Surrogate-model predictions for possibly hypothetical materials:

formula	symmetry	theory	highest plasma frequency [eV]
Ga$_5$Cu$_2$Mg$_5$	C2/m	ML-DFT-r2SCAN	6.88
Th$_2$YCs$_3$S$_6$	C2/m	ML-r2SCAN+rVV10	2.97
Hf2TiGaB	P4/mmm, tetragonal	ML-DFT-r2SCAN	1.88
Mg2Ag5	Ibam	ML-DFT-r2SCAN	7.47
Y2In5Ga3	P-4m2	ML-DFT-r2SCAN	4.80
Ir$_3$NiTi$_2$	P6/mmm	ML-DFT-r2SCAN	4.27
Zn$_6$Co$_2$Pt	P$\bar{3}$m1	ML-DFT-r2SCAN	4.14
Sc4CuNb3	P4/mmm	ML-DFT-r2SCAN	4.25